Output of a DFT surrogate for known or invented materials.

When Si0.59375Ge0.3125Sn0.09375/Si on Si0.1875Ge0.8125(001) is calculated with ML-HSE06+SOC (remark: this method failed a lab check), the hole barrier from the first layer into the second is 0.24 eV. When Ta9VO25 (I-4) is calculated with ML-r2SCAN meta-GGA, the electron effective mass is 2.54 electron masses. We ran ML-r²SCAN+rVV10 on P4/mmm NbRu(111) on R-3m La2GeI2(0001) (remark: this method failed a lab check) and found that its work of separation is 1.05 J/m². When $\mathrm{Fe_{i}}$ in MgAl$_2$GeN$_4$ (I$\bar{4}$2m, no. 121) is calculated with an ML model of the study of a defect (r²SCAN, against HSE06's band edges) (remark: further charges may be stable), the defect's formation energy in mid-gap, under the growth that favours it is 5.34 eV. We ran ML-r²SCAN+rVV10 on a learned potential's paths on migration of the Sr vacancy in SrBiBO$_4$ (C2/m, no. 12) (ion charge: 2, path: the easiest) and found that its migration barrier is 1.87 eV. We ran ML-r²SCAN+rVV10 with HSE06 band edges on Se vacancy in Li2HgGeTeSe3 (Cm) (in the growth that favours it most) (remark: further charges may be stable) and found that its formation energy with Fermi level in mid gap is 1.37 eV. We ran ML-r2SCAN meta-GGA on BaSm2U4Ta2O21 (P-1) and found that its mean lattice thermal conductivity with one isotope of each element at 300 K by the Boltzmann equation in r2SCAN is 1.65 W/(m K). We ran ML-r²SCAN with HSE06 band edges on interstitial Ga in AgGaS2 (R-3m) (remark: further charges may be stable) and found that its transition level above valence band (+1/0) is 0.98 eV.